Surrogate-model predictions

## monoclinic HfO2, complex of nitrogen replacing an oxygen atom and a potassium interstitial
ML-HSE06 results
remark: shallow levels aren't counted
transition level for +6/+5 relative to the VBM: 0.43 eV